Estimates from a network trained on simulations for materials that may not exist (not first-principles results):

With ML-DFT-r2SCAN, we obtain for the (130) facet of CuAgSi2P4 in I-4 a γ_surf of 0.77 J/m2. Calculations on a-Si-Ga-Sb (22 at.% Ga and 4 at.% Sb, balance Si) with ML-r2SCAN+D3 (remark: a learned potential made the glass) yield a form. energy of -0.43 eV per atom.